Na3MgB3H12 (P4bm)
functional: ML-HSE06
predicted band gap Eg: 5.8 eV

CoInSn3 (C2/m)
functional: ML-r²SCAN
predicted band gap Eg: 0.0 eV

RhGa on a diamond(001) substrate
functional: ML-r²SCAN with HSE06 band edges
remark: this method failed a lab check
ΦBn: 4.6 eV

MnRuGa2 (P21/c)
functional: ML-r²SCAN
predicted band gap Eg: 0.0 eV

Ca0.5Ba0.5ZrO3/LaY0.25Al0.75O3 interface grown on Ba0.5Pb0.5Hf0.5Ti0.5O3(001)
functional: an ML model of a dielectric-dependent hybrid+SOC
remark: this method failed a lab check
valence band lineup (first layer measured from the second layer): -0.5 eV

amorphous Hf57La27Si9Sr7 oxide
functional: ML-r²SCAN+rVV10
remark: a learned potential made the glass
formation energy: -3.7 eV/atom

Zn5Ag10Sn3Au2 (I4/mmm), paired Ag-on-Zn and Zn-on-Ag antisites, charge: 0
functional: ML-r²SCAN
defect formation energy E_form of a closely spaced antisite pair: -0.2 eV

I41/amd Mg2NF(001) on top of I4/mmm Sr3Ti2O7(001)
functional: ML-r²SCAN+rVV10
remark: this method failed a lab check
work of separation W_sep: 1.2 J m⁻²

Ag2SiTe4 (I-42m)
functional: ML-r²SCAN+rVV10
predicted band gap Eg: 0.0 eV

LaBi4Fe5O15 (P1), (010) face, from the bulk band edges
functional: ML-HSE06
ionization potential (IP): 6.4 eV

Fd-3m La2Hf2O7(110) on top of I41/amd TbPO4(110)
functional: ML-r²SCAN+rVV10
remark: this method failed a lab check
work of separation W_sep: 0.9 J m⁻²

In24V7PO56 (Fmm2)
functional: ML-HSE06
high-frequency dielectric constant ε∞: 4.2